Approximate values: calculated results with some random noise added.

Using approximate r²SCAN, we find that the lowest site segregation energy ΔE_seg for Cu alloyed with C (T = 700 K) is -1.07 eV.
In approximate r2SCAN+rVV10, the work of interfacial separation associated with I4/mcm Mo5Si3(100) on an I41/amd MoB(001) substrate is 4.81 J m-2.
For a system consisting of substitutional Te on Ge or Si sites at the Si0.5Ge0.5/Si(110) interface (areal density 1.19 × 10¹⁴ cm⁻²) (remark: the alloy is an ordered stand-in), the approximate r²SCAN relative energy when substituting for Si in the first Si atomic layer (main interface site = 0) is about 0.10 eV.
The approximate r2SCAN+rVV10 with HSE06 band edges value of the valence band lineup (bottom layer measured from the top layer) for WTe2 on MoSi2N4 (remark: this method failed a lab check: barrier for holes) is about -1.18 eV.
Q: What is the approximate r²SCAN E_b (solute–vacancy, positive = attractive) for the Ru–vacancy pair moving on the Ni sublattice in Ni (Fm-3m, cubic, fcc)? A: about 0.1 eV.
Modelling La on Hf's site next to La on Zr's site in HfZrO4 (Pc, an ordered alloy) with approximate HSE, one finds that the E_CBM - E(0/2-) is 4.07 eV.
The approximate HSE06 + spin-orbit coupling result for the valence band lineup (first layer measured from the second layer) of the In0.5625Ga0.4375As0.5P0.5/InGaP (In content 93.75%) heterojunction, (001) orientation, at the in-plane lattice constant of InP is 0.07 eV.
